Estimates, from a fitted model

# ML-estimated energy of formation [eV/at.]; ML-estimated bulk modulus [GPa]; ML-estimated average volume per atom [Å³]
Cs2SCl6 is -1.24, 13.3, 30
SbS2PCl6 is -0.71, 10.0, 28
GdCo0.95Fe0.05O2.968 is -2.60, 179, 10.6
SnSe2Cl12 is -0.63, 9.7, 29
lead(IV) bromide is -0.56, 11.3, 36
scandium triiodide is -1.40, 13.9, 38
MgGaH4O2F5 is -2.28, 44.2, 9.6
Y2Sc is -0.11, 45.8, 30
Cs0.2K0.8O1.87 is -0.99, 23.1, 19.5
CuSi2 is 0.00, 112, 15.5
Cu1.78S0.4Se0.6 [Fm-3m] is -0.20, 79, 16.0
Se0.5W0.5 is -0.35, 51, 19.7
ReMo3Br6O8 is -1.37, 19.6, 22
Sr3Mn4CoH3O14 is -2.11, 103, 10.9
Zn3Fe2O5 is -1.66, 144, 11.2
arsenic oxide trifluoride is -1.97, 14.4, 14.1
LaCu4Nb7O21 is -2.52, 133, 12.4
GeIN [R3m, rhombohedral] is -0.09, 30.7, 25
Ta3Pd is -0.19, 231, 17.2
LuZrAgSe4 is -1.41, 63, 25
SbSeCl is -0.56, 25.5, 27
Zr4Ni2O is -1.16, 154, 16.2
ZrSi3 is -0.56, 126, 16.3
RbHgBr3 is -1.19, 19.2, 35